All values below are estimates from a machine-learned model of what the named method would give, not calculations or measurements. Some random noise has been added.

Method: ML-r2SCAN+rVV10; property: work of separation after relaxation; structure: the NiAl(110)-on-ReB₂(101̄0) interface carrying 10.4 boron atoms per square nanometre (remark: this method has passed no lab check, and failed one on pairs that react); value: 3.6 J/m².
The ML-r2SCAN+rVV10 prediction for the work of separation (relaxed, with the impurity staying on whichever surface gives the lower energy) of CoSi₂(111) covered first with 3/4 ML of aluminum and then with Sb(0001) (remark: this method has passed no lab check, and failed one on pairs that react) is about 1.0 J/m².
According to ML-r2SCAN+rVV10, the relaxed work of separation (cost per unit area of detaching the film, with the impurity on the more favourable face) for a layer of Al(111) on a substrate of YB₆(111) with sulfur at 12.7 atoms per nm² sandwiched between them (remark: this method has passed no lab check, and failed one on pairs that react) equals 1.18 J/m².
With exchange and correlation described by ML-DFT (r2SCAN), the relaxed work of separation (impurity left on the energetically preferred surface) for the interface between V(110) and La₂SiO₅(1̄01) containing 4.1e14 hydrogen atoms per square centimetre (remark: not checked against measurements) is 1.5 J/m².
Based on ML-r2SCAN+rVV10, the film-substrate work of separation (including relaxation, with the impurity remaining on the surface where it is more stable) for the In(101)-on-corundum-structured Al₂O₃(0001) interface carrying nitrogen impurities at 3.8e14 cm⁻² (remark: this method failed a lab check: a work of adhesion's change between two substrates) is estimated at about 1.90 J/m².
Within ML-r2SCAN+rVV10, the film-substrate work of separation (including relaxation, with the impurity remaining on the surface where it is more stable) for Co(0001) deposited over fluorine at 0.43 monolayer coverage on CaF₂(111) (remark: this method failed a lab check: a work of adhesion's change between two substrates) comes to 0.20 J/m².
The relaxed film-substrate work of separation that ML-DFT (r2SCAN) assigns to CuZn(110) on ZrN(001) with chromium at a coverage of 0.12 ML where the two meet (remark: not checked against measurements) is 1.9 J/m².
If you need the separation energy per unit area (after relaxation, impurity kept on the side that minimizes the energy) for Os(0001) bonded to PbF₂(110) with 11.2 atoms/nm² of oxygen in between (remark: not checked against measurements), ML-DFT (r2SCAN) gives about 0.19 J/m².
Checked the ML-DFT (r2SCAN) work of adhesion (energy per area to part the interface into relaxed surfaces, leaving the impurity where the energy is lower) for Nb-terminated NbB₂(0001) coated with Be(0001), with an amount of chlorine equivalent to 0.15 ML at the boundary (remark: not checked against measurements) and got 0.4 J/m².
This section concerns Fe(110) deposited over 13.5 atoms/nm² of boron on Hf-terminated SrHfO₃(010) (remark: not checked against measurements), whose relaxed work of separation (impurity left on the energetically preferred surface) in ML-DFT (r2SCAN) is 1.96 J/m².
For TiN(001) in contact with C-terminated W₂C(110) across an interface containing a sheet density of 5.0e14 nitrogen atoms per cm² (remark: this method has passed no lab check, and failed one on pairs that react), ML-r2SCAN+rVV10 gives the relaxed work of separation (cost per unit area of detaching the film, with the impurity on the more favourable face) as 1.73 J/m².
Note on a layer of In(101) on a substrate of Ni₂Si(210) with sulfur at 1/3 monolayer coverage sandwiched between them (remark: not checked against measurements): relaxed work of adhesion with ML-DFT (r2SCAN) is 1.1 J/m².
We consider the Re(0001)/AlN(112̄0) stack with 7.5 atoms of oxygen per square nanometre between the layers (remark: not checked against measurements), for which the ML-DFT (r2SCAN) work of adhesion (energy per area to part the interface into relaxed surfaces, leaving the impurity where the energy is lower) is 1.3 J/m².
ML-r2SCAN+rVV10 | the interface between Ag(111) and Ni₂B(112) containing 1.2e15 chlorine atoms per square centimetre (remark: this method has passed no lab check, and failed one on pairs that react) | work of separation | 1.90 J/m²
We consider Zn(0001) deposited over manganese at 13.7 atoms per nm² on LiGaO₂(100) (remark: this method failed a lab check: a work of adhesion's change between two substrates), for which the ML-r2SCAN+rVV10 relaxed adhesion energy (work per area to split the interface, minimized over which surface keeps the impurity) is 2.6 J/m².
The film-substrate work of separation (including relaxation, with the impurity remaining on the surface where it is more stable) for Cu(001) in contact with TiO2-terminated BaTiO₃(001) across an interface containing 1/3 ML of oxygen (remark: this method failed a lab check: a work of adhesion's change between two substrates), according to ML-r2SCAN+rVV10, is 1.2 J/m².
For reference, the ML-DFT (r2SCAN) relaxed adhesion energy (work per area to split the interface, minimized over which surface keeps the impurity) for an interface holding sulfur impurities at 4.4e14 cm⁻² between Cr(110) and LaScO₃(100) (remark: not checked against measurements) is 1.0 J/m².
